Estimates for ideal, clean interfaces

Task: estimate the estimated r2SCAN+rVV10 result for Fm-3m Au(110) on Fm-3m Co2MnSi(111).
Answer: ideal work of separation 3.2 J/m^2

Q: What does estimated r2SCAN+rVV10 give for trigonal PtS2(0001) covered by cubic LiZn(100) (remark: this method failed a lab check: work of separation)?
A: The ideal work of separation is 1.1 J/m^2.

Q: What does estimated r2SCAN+rVV10 give for an Al(001) coating on Nb2O5(100) (remark: this method failed a lab check: a work of adhesion's change between two substrates)?
A: The ideal work of separation is 1.3 J/m^2.

Q: What does estimated r2SCAN+rVV10 give for tetragonal BaSrTi2O6(100) [perovskite (110)] covered by cubic SrZrO3(110)?
A: The ideal work of separation is 2.9 J/m^2.